Estimates, from a fitted model

For each compound: ML-estimated atomic volume Ω [Å³]; ML-estimated shear modulus [GPa]; ML-estimated thermal conductivity κ [W/(m K)]
BiCuScSe<sub>3</sub>: 23 23.8 0.88
Se<sub>5</sub>Cu<sub>4</sub>Si<sub>4</sub>: 19.4 29.6 2.58
ScAl<sub>4</sub>Pd: 16.8 61 32.7
HfAg<sub>4</sub>Te<sub>4</sub>: 28 12.6 0.467
NaNbCO5: 12.4 33.5 1.96
Sr<sub>1.77</sub>Eu<sub>0.23</sub>Si<sub>5</sub>N<sub>8</sub>: 12.2 94 7.5
CaAgF3: 14.4 26.5 1.54
BaTe<sub>2</sub>P<sub>2</sub>: 30 15.5 1.26
K<sub>3</sub>Fe<sub>2</sub>As<sub>3</sub>O<sub>12</sub>: 14.9 27.0 3.01
Cs<sub>2</sub>SeOF<sub>4</sub>: 22 7.3 0.61
FeP<sub>2</sub>S<sub>4</sub>: 19.9 19.0 3.46
LuB<sub>4</sub>Co<sub>4</sub>: 9.7 121 19.4
GaRbTe<sub>2</sub>: 35 10.2 1.16
GdAl<sub>6</sub>Si<sub>6</sub>: 19.2 47.0 19.2
Li<sub>5</sub>TaO<sub>5</sub>: 9.8 65 2.89
NH<sub>4</sub>SnZr<sub>5</sub>OI<sub>2</sub>: 16.4 38.8 9.7
Fe<sub>10</sub>GePb<sub>3</sub>O<sub>20</sub>: 12.9 41.5 3.23
Na<sub>4</sub>GeS<sub>4</sub>: 23 12.1 1.40
Li<sub>4</sub>BH<sub>6</sub>C<sub>6</sub>I<sub>5</sub>O<sub>2</sub>: 18.4 5.7 1.41
Rb<sub>3</sub>Na<sub>9</sub>Gd<sub>3</sub>B<sub>7</sub>O<sub>21</sub>: 13.3 29.1 1.59
PbTi<sub>0.5</sub>Hf<sub>0.5</sub>O<sub>3</sub>: 13.4 46.5 1.83
Sr<sub>2.4</sub>Zn<sub>1.6</sub>CN<sub>4</sub>: 15.7 33.7 1.90
Cs<sub>4.8</sub>Na<sub>1.2</sub>Mn<sub>2</sub>O<sub>5</sub>: 23 13.9 0.81
NdIr<sub>6</sub>Si<sub>4</sub>: 14.9 111 17.7